Estimates, from a fitted model

Columns: ML-estimated thermal conductivity k [W/(m K)]; ML-estimated melting temperature T_m [K]
I-42d ZnGePAs 10.8 1151
Mn2Na6Rb4Te7S6 0.66 807
GaBa3Sb3 0.86 1342
SmCuS 5.6 1599
Nb0.06Ta1.94H15N6Cl7 1.39 508
BeSiAs2 63 1697
AgHoSe2 0.91 1427
CdCe2Si2 1.96 1637